Surrogate-model predictions

Within estimated HSE06, substitutional S on the O site paired with substitutional W on the In site in bixbyite In₂O₃ (Ia3̄) is found to have a binding energy (positive if they attract) (Fermi level at mid-gap) of -0.51 eV.

Substitutional Ba on the Hf site paired with a N interstitial in monoclinic HfO₂ was studied in estimated HSE06, where its binding energy (positive if they attract) (Ba_Hf(-1) + N_i(+2) → Ba_Hf–N_i(+1)) equals 1.99 eV.

Cl on O's site next to P on Sc's site in cubic Sc2O3 (Ia-3) was studied in estimated HSE06, where its binding energy (positive if they attract) (Cl_O(-1) + P_Sc(-2) → Cl_O–P_Sc(-3)) equals 2.69 eV.

Substitutional Al on the C site paired with a H interstitial in 4H-SiC was studied in ML-estimated HSE06, where its binding energy (positive if they attract) (Al_C(+1) + H_i(+1) → Al_C–H_i(+2)) equals 0.66 eV.

Within surrogate HSE06, substitutional Ag on the La site paired with substitutional Mg on the La site in A-type La₂O₃ is found to have a binding energy (positive if they attract) (between neutral defects) of 0.75 eV.

Substitutional Y on the Zr site paired with the O self-interstitial in ordered Hf₀.₅Zr₀.₅O₂ (Pc) (ordered alloy) was studied in surrogate HSE06, where its binding energy (positive if they attract) (between neutral defects) equals 0.73 eV.

Within ML-estimated HSE06, substitutional Al on the Sr site paired with a H interstitial in antiferrodistortive SrTiO₃ is found to have a binding energy (positive if they attract) (Al_Sr(+1) + H_i(+1) → Al_Sr–H_i(+2)) of 0.37 eV.

As on Si's site next to Sn on Si's site in zinc-blende SiGe (F-43m) (an ordered alloy) was studied in ML-HSE06, where its binding energy (positive if they attract) (between neutral defects) equals 0.01 eV.

Within ML-estimated HSE06, substitutional Ga on the P site paired with the P vacancy in InP is found to have a binding energy (positive if they attract) (Ga_P(-1) + v_P(+1) → Ga_P–v_P(0)) of 0.76 eV.

Within ML-HSE06, substitutional C on the Ga site paired with substitutional Ta on the Ga site in GaN is found to have a binding energy (positive if they attract) (C_Ga(+1) + Ta_Ga(+2) → C_Ga–Ta_Ga(+3)) of -0.1 eV.

Within surrogate HSE06, substitutional Nb on the Ga site paired with substitutional S on the As site in GaAs is found to have a binding energy (positive if they attract) (Nb_Ga(0) + S_As(+1) → Nb_Ga–S_As(+1)) of 0.39 eV.

Within ML-HSE06, substitutional Hf on the Si site paired with a N interstitial in low quartz (SiO₂) is found to have a binding energy (positive if they attract) (Hf_Si(0) + N_i(-1) → Hf_Si–N_i(-1)) of 0.61 eV.

Br on S's site next to Ge on Mo's site in 2H-MoS2 (P63/mmc) was studied in ML-HSE06, where its binding energy (positive if they attract) (Fermi level at mid-gap) equals 1.03 eV.

Within ML-estimated HSE06, substitutional Ga on the Al site paired with substitutional Nb on the Al site in sapphire (Al₂O₃) is found to have a binding energy (positive if they attract) (Fermi level at mid-gap) of 0.05 eV.

Na on Si's site next to Te on Si's site in diamond cubic Si (Fd-3m) was studied in estimated HSE06, where its binding energy (positive if they attract) (Na_Si(-1) + Te_Si(0) → Na_Si–Te_Si(-1)) equals 1.69 eV.

Within ML-predicted HSE06, substitutional Sn on the Al site paired with a Li interstitial in AlN is found to have a binding energy (positive if they attract) (Fermi level at the conduction band's bottom) of 1.22 eV.

Within ML-predicted HSE06, I on Ge's site next to interstitial Cr in diamond-cubic Ge (Fd-3m) is found to have a binding energy (positive if they attract) (I_Ge(+1) + Cr_i(+1) → I_Ge–Cr_i(+2)) of 0.57 eV.

Br on Te's site next to Na on Cd's site in zinc-blende CdTe (F-43m) was studied in surrogate HSE06, where its binding energy (positive if they attract) (Br_Te(+1) + Na_Cd(-1) → Br_Te–Na_Cd(0)) equals 0.74 eV.

Cl on O's site next to Ga on Al's site in rhombohedral LaAlO3 (R-3c) was studied in ML-HSE06, where its binding energy (positive if they attract) (Cl_O(+1) + Ga_Al(+1) → Cl_O–Ga_Al(+2)) equals 0.13 eV.

Within ML-HSE06, substitutional As on the N site paired with substitutional C on the Si site in β-Si₃N₄ (P6₃/m) is found to have a binding energy (positive if they attract) (Fermi level at the valence band's top) of 2.65 eV.

Substitutional Mg on the Al site paired with a K interstitial in AlAs was studied in surrogate HSE06, where its binding energy (positive if they attract) (Mg_Al(-1) + K_i(+1) → Mg_Al–K_i(0)) equals 0.53 eV.

Interstitial Cl next to interstitial F in C (Fd-3m) was studied in estimated HSE06, where its binding energy (positive if they attract) (Cl_i(0) + F_i(-1) → Cl_i–F_i(-1)) equals 1.21 eV.

Substitutional Ca on the W site paired with substitutional Ta on the W site in 2H-WSe₂ was studied in ML-HSE06, where its binding energy (positive if they attract) (Ca_W(-3) + Ta_W(-1) → Ca_W–Ta_W(-4)) equals -1.23 eV.

A Cl interstitial paired with a Cr interstitial in rutile GeO₂ (P4₂/mnm) was studied in surrogate HSE06, where its binding energy (positive if they attract) (Cl_i(+1) + Cr_i(+3) → Cl_i–Cr_i(+4)) equals -0.63 eV.